Surrogate-model predictions for known or invented materials:

1. film of Ta<sub>2</sub>Ni on ZnTe (001): ML-r2SCAN interface energy 1.1 J/m^2
2. film of TiAl on GaN (10-10): ML-r2SCAN interface energy -0.3 J/m^2
3. film of YGa<sub>2</sub> on Si (110), with interfacial Ga: ML-r2SCAN interface energy 0.7 J/m^2
4. TiRe on AlGaN2(10-10): ML-r2SCAN interface energy 1.0 J/m^2